Values estimated by a neural network for materials that may not exist (not calculations):

When a cubic Co(111)/orthorhombic BaNb₂O₆(021) stack is calculated with ML-r²SCAN+rVV10, the shortest distance across is 1.96 Å.